Approximate values from a learned model for known or invented materials (not simulated directly):

crystal, space group, system, method, median phonon mean free path for heat conduction [nm]
cubic K2SnBr6 (potassium hexabromostannate), "Fm-3m, no. 225", at T = 300 K, ML-r2SCAN+rVV10, 2.77
cubic Be3Mn4Ge3O12Se, "P-43n, no. 218", at T = 300 K, ML-r2SCAN+U, 154